Calculated results with some random noise added

monoclinic HfO2, substitutional Ti on the Hf sublattice beside a S atom occupying an O site by approximate HSE06 → binding energy of the pair in charge state -2 0.85 eV